Machine-learning estimates, not calculations

1. monoclinic HfO2, Zr_Hf substitutional defect and Cu on the Hf sublattice on neighbouring sites: estimated HSE06 (remark: shallow levels aren't counted) 0/-1 ionization level above the VBM 0.94 eV
2. SiC (F-43m), vacancy-mediated Na diffusion, 3C, on Si's site, paired with a vacancy of Si, charge +1: ML-estimated r2SCAN migration enthalpy 5.26 eV